Machine-learning estimates, not calculations

* α-Ge, Al–Te complex (Al_{Ge}–Te_{Ge}): surrogate HSE06 binding energy (positive if they attract) (Fermi level at the conduction band's bottom) 0.84 eV
* zircon-type HfSiO4, Ag–La complex (Ag_{Hf}–La_{Hf}): estimated HSE06 binding energy (positive if they attract) (Ag_Hf(-3) + La_Hf(-1) → Ag_Hf–La_Hf(-4)) -0.76 eV
* monoclinic InGaZnO4 in P2/m, As–Nb complex (As_{In}–Nb_{Zn}), chemically ordered alloy: ML-HSE06 binding energy (positive if they attract) (As_In(0) + Nb_Zn(+2) → As_In–Nb_Zn(+2)) 0.33 eV
* tetragonal SrTiO3 in I4/mcm, F–Cr complex (F_{O}–Cr_{i}): surrogate HSE06 binding energy (positive if they attract) (Fermi level at the host's own trapped hole's level) -0.19 eV
* cubic C in Fd-3m, P–Pd complex (P_{C}–Pd_{C}): ML-estimated HSE06 binding energy (positive if they attract) (P_C(+1) + Pd_C(0) → P_C–Pd_C(+1)) -0.22 eV
* alpha-Al2O3 in R-3c, Ag on Al's site next to Si on Al's site: ML-HSE06 binding energy (positive if they attract) (Fermi level at the valence band's top) -0.21 eV
* β-Si3N4 in P63/m, Zr on Si's site next to interstitial O: ML-predicted HSE06 binding energy (positive if they attract) (between neutral defects) 0.95 eV
* zinc-blende GaAs in F-43m, Ti–H complex (Ti_{Ga}–H_{i}): ML-estimated HSE06 binding energy (positive if they attract) (Fermi level at the valence band's top) -0.18 eV
* cubic Y2O3 in Ia-3, C–vacancy complex (C_{O}–V_{O}): ML-predicted HSE06 binding energy (positive if they attract) (C_O(0) + v_O(+1) → C_O–v_O(+1)) 1.11 eV
* m-HfO2, K–N complex (K_{i}–N_{i}): ML-HSE06 binding energy (positive if they attract) (K_i(+1) + N_i(+2) → K_i–N_i(+3)) -0.15 eV
* wurtzite ZnO in P63mc, interstitial H adjacent to interstitial vanadium: ML-estimated HSE06 binding energy (positive if they attract) (H_i(+1) + vanadium_i(+1) + 2 e⁻ → H_i–vanadium_i(0)) -0.07 eV
* h-BN in P63/mmc, B on N's site next to Ga on N's site: ML-predicted HSE06 binding energy (positive if they attract) (B_N(-1) + Ga_N(0) → B_N–Ga_N(-1)) 1.79 eV
* cubic BAs, As–Na complex (As_{B}–Na_{B}): surrogate HSE06 binding energy (positive if they attract) (Fermi level at mid-gap) 1.53 eV
* β-Ga2O3 in C2/m, Al on Ga's site next to Na on Ga's site: ML-estimated HSE06 binding energy (positive if they attract) (Al_Ga(0) + Na_Ga(-1) → Al_Ga–Na_Ga(-1)) 0.08 eV
* wurtzite GaN, As–Cd complex (As_{Ga}–Cd_{Ga}): ML-predicted HSE06 binding energy (positive if they attract) (between neutral defects) 2.64 eV
* zinc-blende InP in F-43m, Fe on In's site next to interstitial K: ML-estimated HSE06 binding energy (positive if they attract) (Fermi level at mid-gap) 0.49 eV